CsNaMoSe4 (P21/m) by ML-r²SCAN+rVV10 => DOS effective mass m*_DOS (holes) 2.2 m0
Ge2Pd4Sr3 (C2/m) by ML-r2SCAN => reflectance at a wavelength of 650 nm 56 %
CuF8Mn3 (P1) by ML-r²SCAN+U shifted to the HSE06 gap => n at 589 nm 1.6
GeOSY3 (P21/m) by ML-r2SCAN => ρ × λ (best axis) 28 ×10⁻¹⁶ Ω m²
FeLi5O4 (Pbca) by ML-r²SCAN+U shifted to the HSE06 gap => n at 589 nm 1.8
Ga2InN3 (Cmc21) by ML-r2SCAN => r2SCAN band gap before spin-orbit correction 1.4 eV
Cr2H6In3NaO14 (R-3m) by ML-r2SCAN => highest zone-center longitudinal optical phonon frequency 3706 cm-1
O21V8 (P1) by ML-r2SCAN => net magnetization 0.01 T
F4MnSr (I4/mcm) by ML-HSE06 => estimated lowest direct bandgap 5.3 eV
AsCa4OSb (I4mm) by ML-r²SCAN and r²SCAN+rVV10 => largest ωLO among the polar modes 427 cm-1
GeO16Sn7 (Immm), interstitial hydrogen atom by ML-DD-RSH-CAM (remark: further charges may be stable) => (+/0) thermodynamic transition level below the conduction band edge 0.3 eV
SrZrSe3 (strontium zirconium selenide) (P4/mbm) by ML-HSE06 => estimated lowest direct bandgap 0.7 eV
Al2CaGeO6 (R-3), for T = 300 K by ML-r2SCAN => anharmonic phonon linewidth as a percentage of phonon frequency (weighted by heat capacity) 1.2
VNi6Te (P4/mmm) by ML-r2SCAN => largest principal plasma frequency 3.2 eV
P-3m1 CaZn2P2(0001) on Cmce LaOS(110) by ML-r²SCAN+rVV10 => smallest cross-interface atomic separation 2.0 Å
A-site-ordered spinel Cr4GaLiS8 by ML-r2SCAN => magnon bandwidth 48 meV